ML-r2SCAN gives the (101) facet of orthorhombic NaLiCdCl4 (space group No. 74) an ionization potential of 7.0 eV.
ML-r2SCAN on a learned potential's paths predicts that Zn vacancy (Vac_{Zn}) diffusion in orthorhombic ZnPtRh2O6 (space group No. 65) (path: the easiest) has a migration barrier of 0.7 eV.
an ML model of a dielectric-dependent hybrid + SOC gives NaTaxSb1−xO3 (x = 0.5)/YScO3 (substrate: K0.5Ag0.5TaO3(001)) (remark: this method failed a lab check) a hole barrier from the first layer into the second of -0.5 eV.
ML-r2SCAN gives monoclinic SrAsSi (space group No. 5) a static dielectric constant of 17.
an ML model of a learned potential gives amorphous Si0.24As0.49Se0.27 a density of 3.8 g/cm³.
ML-r2SCAN+rVV10 predicts that monolayer phosphorene on Ti2CCl2 has a unrelaxed work of separation of 0.3 J/m².
ML-r2SCAN on a learned potential's paths gives N vacancy (Vac_{N}) diffusion in cubic Hf7TiNi4N2 (space group No. 227) (path: the easiest) a migration barrier of 3.4 eV.
ML-r2SCAN predicts that the (0001) facet of hexagonal Ni6CuSb (space group No. 187) has a work function of 4.8 eV.
ML-r2SCAN+rVV10 gives cubic Ra2AgP (space group No. 225) (temperature: 300) a mean lattice thermal conductivity with one isotope of each element at 300 K by the Boltzmann equation in r2SCAN of 1.2 W/(m K).
ML-r2SCAN predicts that a stack with a mixed oxide of beryllium (75%) and rubidium (25%) between amorphous SiO2 and amorphous HfO2 (remark: a learned potential made the glass; this method failed a lab check; the HfO2 is largely crystalline) has a threshold shift of -0.56 V.
ML-r2SCAN predicts that the (110) facet of cubic LiLaMg2 (space group No. 225) has a surface energy of 0.8 J/m2.
ML-evGW0 gives Ca6TeS2O12 (space group P21/c) a predicted band gap of 5.9 eV.
ML-r2SCAN+U predicts that orthorhombic NiMn3Ge4O16 (space group No. 71) has a bulk modulus of 245 GPa.
ML-r2SCAN+U gives the (010) surface of Ni3Co2CrO7F (space group Imma) a surface energy of 1.5 J/m2.
ML-HSE06 + SOC gives Zn0.0625Cd0.9375Se/AlAs0.0625Sb0.9375 on InP(001) (remark: this method failed a lab check) a hole barrier from the first layer into the second of -1.3 eV.
ML-r2SCAN+rVV10 with HSE06 band edges predicts that Fm-3m LaSb(100) on C2/c CaAl4O7(100) (remark: this method failed a lab check) has an electron barrier of 1.5 eV.